## BeSe(110)/Si(111) heterojunction, lattice match 3
ML-r2SCAN+rVV10 with HSE06 band edges results
valence band lineup (BeSe measured from Si): -1.6 eV

## LaOF(101)/CdTe(110) heterojunction
ML-r2SCAN+rVV10 with HSE06 band edges results
valence band lineup (LaOF measured from CdTe): -2.2 eV

## Ta₃N₅(001)/CuGaSe₂(110) heterojunction
ML-r2SCAN+rVV10 with HSE06 band edges results
valence band lineup (Ta₃N₅ measured from CuGaSe₂): -1.1 eV

## R-3m CdCl2(0001) on Cmc21 SrBi2Ta2O9(100)
ML-r2SCAN+rVV10 with HSE06 band edges results
valence band lineup (CdCl₂ measured from SrBi₂Ta₂O₉): -0.4 eV

## P21/c Ba3P14(011) on Cmcm TlI(010)
ML-r2SCAN+rVV10 with HSE06 band edges results
valence band lineup (Ba₃P₁₄ measured from TlI): -0.2 eV

## HfO₂(010) [Pbca]/YNiSb(110) heterojunction
ML-r2SCAN+rVV10 with HSE06 band edges results
valence band lineup (HfO₂ measured from YNiSb): -4.5 eV

## BaF₂(111)/KPrO₂(0001) heterojunction
ML-r2SCAN+rVV10 with HSE06 band edges results
remark: 4f levels left out
valence band lineup (BaF₂ measured from KPrO₂): -6.0 eV

## KBr(100)/TlSe(110) heterojunction
ML-r2SCAN+rVV10 with HSE06 band edges results
valence band lineup (KBr measured from TlSe): -2.4 eV